Estimates, from a fitted model

# ML-estimated lattice constant c [Å]
Tl6CoO4 (space group P63mc) | 9.40
tetragonal FAlFe3Si (space group I4/mmm, no. 139) | 7.15
tetragonal EuNaSeF (space group P4/nmm, no. 129) | 10.80
TbOF (space group R-3m) | 18.37
tetragonal BeV2H4O4 (space group P4_12_12, no. 92) | 6.91
trigonal AlFe2 (space group P321, no. 150) | 4.223
trigonal Sr2VO4F (space group P3_2, no. 145) | 7.71
tetragonal ZnSr2O2Br2 (space group I4/mmm, no. 139) | 20.04
tetragonal Ba0.3115Cd0.5785Rb0.05Sn0.06Fe2As2 (space group I4/mmm, no. 139) | 15.27
rhombohedral ZnMnS3 (space group R-3, no. 148) | 13.26
HoNb6Sb6 (space group P6/mmm) | 7.84
tetragonal CdLiAs (space group P4/nmm, no. 129) | 5.67
As(HTe)3 (space group P63/m) | 6.42
Nb2BaB (space group P63/mmc) | 13.63
CrFe0.3Ru0.7BiO (space group P4/nmm) | 10.05
PtPb2 (space group I4/mcm) | 5.67
hexagonal W0.92P0.08S2 (space group P6_3/mmc, no. 194) | 16.17
rhombohedral Li2PbSe2O8 (space group R-3m, no. 166) | 20.75
tetragonal In9Ru8Ce26 (space group P4/mbm, no. 127) | 6.48
tetragonal Re3Ce2Ge5 (space group P4/mnc, no. 128) | 5.42
rhombohedral S8SbSi2 (space group R-3m, no. 166) | 13.18
Zr6RhTe2 (space group P-62m) | 3.540
hexagonal TbRh5.9Ni0.1Ge4 (space group P-6m2, no. 187) | 3.822
CoP3H6C6 (space group R-3) | 9.31
CsCrO2 (space group R-3m) | 18.14
hexagonal ScP3.96Os6Se0.04 (space group P-6m2, no. 187) | 3.855
tetragonal Y1.5Nd1.5Ge (space group I4/mcm, no. 140) | 10.24
hexagonal Hg3SbSe4Br (space group P6_3mc, no. 186) | 9.94
tetragonal FeSb2Mn (space group P4/nmm, no. 129) | 6.49
tetragonal LaAg0.9Au0.1Sb2 (space group P4/nmm, no. 129) | 11.38
hexagonal NaAs4IO6 (space group P6/mmm, no. 191) | 9.14
tetragonal Yb2As5Cu6 (space group I4/mmm, no. 139) | 9.80